Estimates for ideal, clean interfaces

compound	theory	interfacial work of separation [J/m^2]
cubic CdSe (110)/HfSiO₄ (100) interface	ML-estimated r2SCAN+rVV10	0.74
ZnAs (100)/Cu₂ZnGeS₄ (001) interface	ML-estimated r2SCAN+rVV10	0.65
Nb (111)/TiSe₂ (0001) interface	ML-estimated r2SCAN+rVV10	2.29
TaIrTe₄ (001)/ThN (111) interface	ML-estimated r2SCAN+rVV10	1.9